formula, functional, remark, n-type Schottky barrier height [eV]
Zr₉S₂(001) [I4₁/amd]/Y₂O₃(110) [Ia3̄], ML-r2SCAN+rVV10 with HSE06 band edges, this method failed a lab check, 1.18